Estimates from a network trained on simulations for real and hypothetical materials (not simulated directly)

## β-(AlxGa1−x)2O3 (x = 0.25)/β-Al1.25In0.25Ga0.5O3 heterostructure on a (001) β-Al1.25Ga0.75O3 substrate
an ML model of a dielectric-dependent hybrid + SOC results
remark: this method failed a lab check
CBO (β-Al1.25In0.25Ga0.5O3 relative to β-Al0.5Ga1.5O3): 0.22 eV

## Li4Te3Au4O (P21)
ML-r2SCAN results
low-frequency dielectric constant: 14.5